ML-r2SCAN with HSE06 band edges predicts that In on the Ca site in tetragonal MgCa3S4 [P4/mmm, no. 123] (remark: further charges may be stable) has a transition level above valence band (+1/0) of 2.5 eV.